None of the values below was calculated or measured; each is a machine-learned estimate of what the named method would yield. Some random noise has been added.

The ML-DFT (r2SCAN) value of the interfacial segregation energy (energy at the preferred interface site, taking the semiconductor interior as zero) for one Sn atom in place of a host Si atom at the junction of amorphous SixGe1−xO2 (x = 0.7) and Si(100) (remark: an idealized interface; a learned potential made the glass) is -0.2 eV.
The short answer is that the ML-hybrid DFT (HSE06) pair binding energy (energy released on pairing) for neutral pair from neutral constituents for a C–Cu defect pair (C_i–Cu_Al) in alpha-Al2O3 is about 3.0 eV.
Question: For the Cl_{O}-Ru_{Ti} complex in antiferrodistortive TiSrO₃, what is the binding energy Eb (energy released on pairing) for neutral pair from neutral constituents in ML-hybrid DFT (HSE06)? Answer: 3.3 eV.
Estimated interstitial trapping energy for a vacancy with two Al on neighbouring lattice sites in Si-I with the O_i defect attached (remark: all defects neutral) (ML-hybrid DFT (HSE06)): 2.90 eV.
Entry for the Li(110)-on-ZnO(10-10) interface carrying 6.0 S atoms per square nanometre (remark: not checked against measurements): ML-DFT (r2SCAN) work of separation (relaxed separated slabs minus the joined interface, per unit area, with the impurity on its preferred side) = 1.3 J/m².
If you need the interfacial work of separation for the Sc(0001)/bixbyite-structured In2O3(110) interface with a sheet density of 1.2e15 O atoms per cm² (remark: not checked against measurements), ML-DFT (r2SCAN) gives 4.7 J/m².
For the best-site segregation energy for an extra C atom between lattice sites where Rh2Si (Co2Si type) meets Si(111) (remark: an idealized interface), the ML-DFT (r2SCAN) value is about -1.8 eV.
We report the ML-hybrid DFT (HSE06) binding energy of the complex for neutral defects (positive if bound) for substitutional Pt complexed with substitutional F (Pt_{Si}–F_{Si}) in diamond cubic silicon as about 2.5 eV.
